Estimates, from a fitted model

For each compound: ML-estimated elastic constant C11 [GPa]; ML-estimated volume per atom [Å³/atom]
Na5TbW2O10 is 98 14.01
Ba3Al2(GeO4)3 is 147 14.82
Sr2MnNiGe2Au2 is 122 21.2
Fe0.95O0.3S0.7 is 122 15.45
Ca2.8Al0.2O4 is 178 13.77
NbCr is 338 14.97
ScN0.99O0.01 is 411 11.25
SmZr3IO7 is 215 15.37